Rough figures, taken from calculations and perturbed at random

zinc-blende InP in F-43m, selenium dopant on a phosphorus site neighboring a vacant phosphorus site (SeP–VP); approximate HSE06 (remark: the host may rearrange around Se_P–v_P(0)); charge-state transition level (2+/0) under the CBM: 0.71 eV
wurtzite AlN, vacant aluminum site neighboring a vacant nitrogen site (VAl–VN); approximate HSE06; charge-state transition level (0/-) under the CBM: 2.99 eV
hexagonal La<sub>2</sub>O<sub>3</sub>, aluminum dopant on a lanthanum site neighboring a hafnium dopant on a lanthanum site (AlLa–HfLa); approximate HSE06 (remark: the host may rearrange around Al_La–Hf_La(+2)); charge-state transition level (2+/+) under the CBM: 4.96 eV